La4Mn2Te8Pd3RhSe2 (Cmmm) | ML-r2SCAN+rVV10 | G-modulus: 28.2 GPa
Ca3NiO4 (I4/mmm) | ML-r2SCAN+U+rVV10 | G-modulus: 90 GPa
CaCu4As3 (P4/mmm) | ML-r2SCAN | G-modulus: 31.6 GPa
As15 Na1 (#2) | ML-r2SCAN+rVV10 | G-modulus: 11.8 GPa
Ga6 Ru3 Sc3 Sr2 (#125) | ML-r2SCAN | G-modulus: 39.0 GPa
Ga1 Ge1 Mn2 (#123) | ML-r2SCAN | G-modulus: 56 GPa
Co3O4 (cobaltosic oxide) (#166) | ML-r2SCAN+U | G-modulus: 56 GPa
LaZr2Sb (I-4) | ML-r2SCAN | G-modulus: 36.4 GPa
Au1 O3 V1 (#63) | ML-r2SCAN | G-modulus: 11.2 GPa
BaCo4(PO4)4 (P-1) | ML-r2SCAN+U | G-modulus: 38.3 GPa
F8 Ni3 Tl2 (#166) | ML-r2SCAN+U+rVV10 | G-modulus: 14.6 GPa
H1 Sb2 Se2 Te1 (#12) | ML-r2SCAN | G-modulus: 9.6 GPa